Surrogate-model predictions for known or invented materials

At the ML-r2SCAN+rVV10 level, monoclinic NiAg<sub>2</sub>Se<sub>7</sub> (space group C2/m, no. 12) shows a bulk modulus of 41.4 GPa.

According to ML-r²SCAN, monoclinic Ba<sub>3</sub>Co<sub>4</sub>Si<sub>8</sub> (space group C2/m, no. 12) has a bulk modulus of 83 GPa.